A fitted model's guesses for known or invented materials (not first-principles results)

[ML-r²SCAN] BaLi2GeS4 (I222) (remark: without LO-TO splitting): maximum zone-center phonon frequency (no LO-TO splitting) = 405 cm-1
[ML-r2SCAN+rVV10] Ag2SnSe3 (P21/c), (100) surface, from the bulk band edges: ionization potential (IP) = 5.38 eV
[ML-HSE] WN2 (P6_3/mmc), (10-10) facet, from the bulk band edges: ionization potential (IP) = 4.94 eV
[ML-r2SCAN+U] orthorhombic CoYO3: mh* = 5.9 mₑ
[ML-HSE] BeZnSi2N4 (I-4), P replacing Si (P_{Si}) (remark: further charges may be stable): (+/0) defect level above the top of the valence band = 4.71 eV
[ML-r2SCAN+rVV10 with HSE06 band edges] In(101)/scheelite-structured CaMoO4(112) interface: electron Schottky barrier = 0.54 eV
[ML-r²SCAN] body-centered cubic P, dilute solid solution of tin: enthalpy of dissolution of the solute from its elemental form = 0.48 eV
[ML-r2SCAN+rVV10] AgMg(110)/zircon-structured ZrSiO4(100) interface (remark: this method failed a lab check): work of separation = 0.98 J m-2